{"compound": "CuAu2F12", "space_group": "P-6m2", "method": "ML-r²SCAN+U+rVV10", "magnetisation μ0M [T]": 0.077}
{"compound": "TiOs7O16", "space_group": "Immm", "method": "ML-DFT-r2SCAN", "magnetisation μ0M [T]": 0.003}